{"formula": "In7RhNdO8", "sg": "F-43m, No. 216", "xc": "ML-r2SCAN meta-GGA", "E(VB) − E(VB−1) [eV]": 0.00}
{"formula": "AgKP2O6", "sg": "C2/c, No. 15", "xc": "ML-r²SCAN+rVV10 shifted to the HSE06 gap", "direct absorption onset at α = 10 μm⁻¹ [eV]": 7.6}